Surrogate-model predictions

V-terminated cubic perovskite-type SrVO3(001)–Na(110) interface / ML-estimated r2SCAN+rVV10 (remark: this method has passed no lab check, and failed one on pairs that react) / work of separation (WoS) 1.5 J/m^2
film of I41/amd HfSiO4(100) on F-43m BP(110) / ML-estimated r2SCAN+rVV10 / work of interfacial separation 0.61 J/m^2
film of Cmcm ScSi(010) on Fm-3m Cs2PtCl6(111) / ML-estimated r2SCAN+rVV10 (remark: this method failed a lab check: work of separation) / work of interfacial separation 1.28 J/m^2
film of Fm-3m Ca(110) on C2/c Ta2O5(110) / ML-estimated r2SCAN+rVV10 (remark: this method failed a lab check: work of separation) / work of interfacial separation 2.25 J/m^2
film of P42/mnm MoO2(100) on Fd-3m LaRu2(110) / ML-estimated r2SCAN+rVV10 / work of interfacial separation 2.46 J/m^2
film of P4/mmm NbIr(101) on Pbam PbZrO3(011) / ML-estimated r2SCAN+rVV10 (remark: this method failed a lab check: work of separation) / work of interfacial separation 2.19 J/m^2
film of P-6m2 NbN(10-12) on I41/amd Sn(110) / ML-estimated r2SCAN+rVV10 / work of interfacial separation 2.66 J/m^2
film of Fm-3m VH2(111) on Pm-3m RuAl(100) / ML-estimated r2SCAN+rVV10 / work of interfacial separation 4.39 J/m^2
Pm-3m AuZn(110) on Immm Nb3B4(001) / ML-estimated r2SCAN+rVV10 / work of interfacial separation 3.3 J/m^2
R-3m PdCoO2(0001) on F-43m ZnS(111)A / ML-estimated r2SCAN+rVV10 (remark: this method failed a lab check: work of separation) / work of interfacial separation 2.18 J/m^2
film of R-3m B13C2(01-15) on P6/mmm SrPd5(11-21) / ML-estimated r2SCAN+rVV10 / work of interfacial separation 3.38 J/m^2
film of Fm-3m NbN(100) on F-43m AlSb(100) / ML-estimated r2SCAN+rVV10 (remark: this method failed a lab check: work of separation) / work of interfacial separation 1.47 J/m^2
film of Fm-3m Al(111) on Pm-3m CsHgF3(100) / ML-estimated r2SCAN+rVV10 (remark: this method failed a lab check: work of separation) / work of interfacial separation 2.7 J/m^2
film of Pbcm TlF(001) on Fdd2 PtF4(010) / ML-estimated r2SCAN+rVV10 / work of interfacial separation 0.67 J/m^2
film of P-3m1 TiSe2(0001) on P-3m1 CaMg2N2(0001) / ML-estimated r2SCAN+rVV10 (remark: this method failed a lab check: work of separation) / work of interfacial separation 0.83 J/m^2
film of P4/mmm FePt(100) on Fd-3m SrPd2(111) / ML-estimated r2SCAN+rVV10 / work of interfacial separation 2.28 J/m^2
film of P4/mmm NbIr(101) on Pnma LaBO3(011) / ML-estimated r2SCAN+rVV10 (remark: this method failed a lab check: work of separation) / work of interfacial separation 1.82 J/m^2
film of R-3c InF3(01-12) on P21/c Mg3P2O8(011) / ML-estimated r2SCAN+rVV10 / work of interfacial separation 0.9 J/m^2
Pnma Rb2ZnCl4(001) on P63/mmc WSe2(0001) / ML-estimated r2SCAN+rVV10 / work of interfacial separation 0.23 J/m^2
film of Fm-3m La(100) on Pm-3m YMg(110) / ML-estimated r2SCAN+rVV10 / work of interfacial separation 1.67 J/m^2
film of R-3m PtCoO2(0001) on I4/mcm TlSe(100) / ML-estimated r2SCAN+rVV10 (remark: this method failed a lab check: work of separation) / work of interfacial separation 2.6 J/m^2
Im-3m Fe(111) on P63/mmc Ti2AlC(0001) / ML-estimated r2SCAN+rVV10 / work of interfacial separation 4.18 J/m^2
film of Im-3m Nb(100) on F-43m BeS(110) / ML-estimated r2SCAN+rVV10 (remark: this method failed a lab check: work of separation) / work of interfacial separation 1.7 J/m^2
film of P63/mmc AlTi4N3(0001) on P-43m Cu3NbS4(110) / ML-estimated r2SCAN+rVV10 (remark: this method failed a lab check: work of separation) / work of interfacial separation 2.91 J/m^2